Surrogate-model predictions

Crystal  Theory  Remark  Work of separation [J/m²]
interface between Cu(001) and X1 oxyorthosilicate-structured La2SiO5(100)  surrogate r2SCAN+rVV10  this method failed a lab check: a work of adhesion's change between two substrates  1.09
YB6(111) (Pm-3m)/MgAl2C2(0001) (P-3m1) stack  surrogate r2SCAN+rVV10  this method failed a lab check: work of separation  1.5
PrMg2(100) (Fd-3m)/V(100) (Im-3m) stack  surrogate r2SCAN+rVV10  -  2.76
Ag2BaGeS4(100) (I-42m)/GaAs(111)A (F-43m) stack  surrogate r2SCAN+rVV10  -  0.79
P63/mmc Be(10-10) on P-3m1 Ta2C(01-11)  surrogate r2SCAN+rVV10  -  3.83
CuS2(110) (Pa-3)/GeTe(100) (Fm-3m) stack  surrogate r2SCAN+rVV10  this method failed a lab check: work of separation  0.54
Ti2O(01-11) (P-3m1)/BaMg2Sb2(10-11) (P-3m1) stack  surrogate r2SCAN+rVV10  this method failed a lab check: work of separation  1.17
LiI(111) (Fm-3m)/RbTmO2(10-14) (R-3m) stack  surrogate r2SCAN+rVV10  -  0.74
interface between Cu3Au(111) and rutile-structured MgF2(100)  surrogate r2SCAN+rVV10  this method failed a lab check: a work of adhesion's change between two substrates  0.42
interface between Hf(0001) and spinel-structured ZnGa2O4(001)  surrogate r2SCAN+rVV10  this method failed a lab check: a work of adhesion's change between two substrates  3.17
LaOCl(001) (P4/nmm)/PbZrO3(001) (Pbam) stack  surrogate r2SCAN+rVV10  -  0.76
Fd-3m ZnGa2O4(100) on P-4m2 AlGaAs2(100) [zincblende (110)]  surrogate r2SCAN+rVV10  -  2.52
Sc5Si3(0001) (P6_3/mcm)/Pt2Si(101) (I4/mmm) stack  surrogate r2SCAN+rVV10  -  3.35
Pm-3m TlCl(100) on P-31m BaSb2O6(10-11)  surrogate r2SCAN+rVV10  -  0.24
NbIr(100) (P4/mmm)/TaAs(103) (I4_1md) stack  surrogate r2SCAN+rVV10  -  3.6
P63/mmc V2GaC(0001) on Cmcm BaCu4S3(010)  surrogate r2SCAN+rVV10  this method failed a lab check: work of separation  2.49
MgCu2(100) (Fd-3m)/TiSi(210) (Pnma) stack  surrogate r2SCAN+rVV10  -  2.67
ThN(100) (Fm-3m)/HfO2(001) (Pbca) stack  surrogate r2SCAN+rVV10  this method failed a lab check: work of separation  2.66
LaRh2(100) (Fd-3m)/ZnGa2S4(100) (I-4) stack  surrogate r2SCAN+rVV10  this method failed a lab check: work of separation  1.96
I4/mcm Ta2Si(101) on P4/nmm TaMoN(001)  surrogate r2SCAN+rVV10  -  2.82
R-3m PtCoO2(0001) on P-3m1 NiTe2(0001)  surrogate r2SCAN+rVV10  -  3.42
V3Si(111) (Pm-3n)/AuSn(0001) (P6_3/mmc) stack  surrogate r2SCAN+rVV10  -  3.31
Ti5Si4(100) (P4_12_12)/BaNiF6(11-20) (R-3m) stack  surrogate r2SCAN+rVV10  this method failed a lab check: work of separation  4.2
P6222 TaGe2(0001) on P63/mmc Cr2AlC(0001)  surrogate r2SCAN+rVV10  -  5.2
Fm-3m LiI(100) on Pm-3m Ca3BiN(100)  surrogate r2SCAN+rVV10  -  0.73
ScS(100) (Fm-3m)/WSi2(001) (I4/mmm) stack  surrogate r2SCAN+rVV10  -  2
R-3m BaTiF6(10-10) on Fm-3m RbBr(110)  surrogate r2SCAN+rVV10  -  0.36
Ta5B6(010) (Cmmm)/BaPd(010) (Cmcm) stack  surrogate r2SCAN+rVV10  -  1.93
CoGa(110) (Pm-3m)/YPd3(111) (Pm-3m) stack  surrogate r2SCAN+rVV10  -  3.05
TaP(001) (I4_1md)/Cu2ZnSnS4(100) (I-4) stack  surrogate r2SCAN+rVV10  this method failed a lab check: work of separation  2.6
K(111) (Im-3m)/YZn(111) (Pm-3m) stack  surrogate r2SCAN+rVV10  -  0.87
Ca3GeO(121) (Imma)/LaFeO3(100) (Pnma) stack  surrogate r2SCAN+rVV10  -  1.25